Crystal; Symmetry; Theory; Valence-band linear Rashba/Dresselhaus spin-splitting coefficient [eV Å]
RbCd₄AsP₂; R-3m; ML-r²SCAN + spin-orbit coupling; 0.000
CoC5N2H5I; P1; ML-r²SCAN + spin-orbit coupling; 0.133
Ba₂LuHfHO₅; Pma2; ML-r²SCAN + spin-orbit coupling; 0.095
Sr₃Sb₂O₂(PO₄)₄; P-1; ML-r²SCAN + spin-orbit coupling; 0.000
Fr₂RbKV₂O₇; C2/m; ML-r²SCAN + spin-orbit coupling; 0.000
Zn₂GeSe₂S; Cmc2₁; ML-r²SCAN + spin-orbit coupling; 0.187
Te₂SO₃; P2₁; ML-r²SCAN + spin-orbit coupling; 0.125
KRhBr2Cl2; P21/c; ML-r²SCAN + spin-orbit coupling; 0.000